Properties predicted by machine learning for known or invented materials (not calculations).

* GaSb/In₀.₁₂₅Ga₀.₈₇₅Sb heterostructure, strained to InAs (001): ML-HSE06 + spin-orbit coupling (remark: this method failed a lab check) conduction-band offset (In₀.₁₂₅Ga₀.₈₇₅Sb minus GaSb) -0.09 eV
* In0.375Al0.625P/Al0.4375Ga0.5625As0.8125Sb0.1875 on In0.625Ga0.375As(001): ML-HSE06 + spin-orbit coupling (remark: this method failed a lab check) conduction-band offset (Al₀.₄₃₇₅Ga₀.₅₆₂₅As₀.₈₁₂₅Sb₀.₁₈₇₅ minus In₀.₃₇₅Al₀.₆₂₅P) 0.14 eV
* Si0.78125Ge0.21875/Si0.03125Ge0.96875 on Ge(110): ML-HSE06 + spin-orbit coupling (remark: this method failed a lab check) conduction-band offset (Si₀.₀₃₁₂₅Ge₀.₉₆₈₇₅ minus Si₀.₇₈₁₂₅Ge₀.₂₁₈₇₅) 0.32 eV
* In₀.₁₂₅Al₀.₈₇₅As/Zn₀.₁₂₅Cd₀.₈₇₅S₀.₆₂₅Se₀.₃₇₅ heterostructure, strained to InP (110): ML-HSE06 + spin-orbit coupling (remark: this method failed a lab check) conduction-band offset (Zn₀.₁₂₅Cd₀.₈₇₅S₀.₆₂₅Se₀.₃₇₅ minus In₀.₁₂₅Al₀.₈₇₅As) -0.87 eV